Machine-learning estimates, not calculations

With estimated r2SCAN+rVV10, we obtain for CrSb(101̄0) on a Ba₃As₁₄(010) substrate (remark: this method failed a lab check: work of separation) a work of separation of 0.68 J/m². Calculations on P-3m1 SiTe2(0001) on I-42d CuInSe2(101) with estimated r2SCAN+rVV10 (remark: this method failed a lab check: work of separation) yield a work of separation of 0.31 J/m². With estimated r2SCAN+rVV10, we obtain for ZrIr₃(111) on a Co₂FeAl(100) substrate a work of separation of 4.48 J/m². Calculations on ThO₂(110) on a CaF₂(110) substrate with estimated r2SCAN+rVV10 yield a work of separation of 1.97 J/m². Calculations on cubic CdS(110) on a HgCdTe₂(100) [zincblende (110)] substrate with estimated r2SCAN+rVV10 yield a work of separation of 0.3 J/m². Calculations on Cu₂WS₄(001) on a Cu₂ZnGeS₄(001) substrate with estimated r2SCAN+rVV10 yield a work of separation of 0.65 J/m². Calculations on Ti₃Al(0001) on a SrCN₂(011̄2) substrate with estimated r2SCAN+rVV10 (remark: this method failed a lab check: work of separation) yield a work of separation of 1.3 J/m². Calculations on ZnSnF₆(011̄2) on a BiNbO₄(010) substrate with estimated r2SCAN+rVV10 yield a work of separation of 0.25 J/m².